BaHf<sub>x</sub>Ti<sub>1−x</sub>O<sub>3</sub> (x = 0.75)–lead metastannate heterointerface grown on LaScO<sub>3</sub>(001) by an ML model of a dielectric-dependent hybrid + spin-orbit coupling (remark: this method failed a lab check) => electron barrier from the first layer into the second -0.7 eV
Gd3PaIn6O16 [P2/c], neutral In vacancy, In-rich by ML-DFT-r2SCAN => formation energy 7.8 eV
ditungsten boride (101)/iridium (001) interface by ML-r2SCAN+rVV10 (remark: this method failed a lab check) => work of separation 6.0 J/m²
HfO<sub>2</sub>-Ta<sub>2</sub>O<sub>5</sub>-WO<sub>3</sub> glass (molar ratio 70.1:13:16.9) by ML-DFT-r2SCAN (remark: a learned potential made the glass) => static dielectric constant 17